Estimated by a model fitted to DFT

Formula  Method  Remark  W_sep [J m-2]
Ga(111) on a KTbS₂(101̄4) substrate  ML-predicted r2SCAN+rVV10  this method failed a lab check: work of separation  0.82